According to ML-r²SCAN+rVV10 shifted to the HSE06 gap, BaTeS3 (Pnma) has a direct-transition absorption onset at α = 1 × 10⁴ cm⁻¹ of 2.9 eV.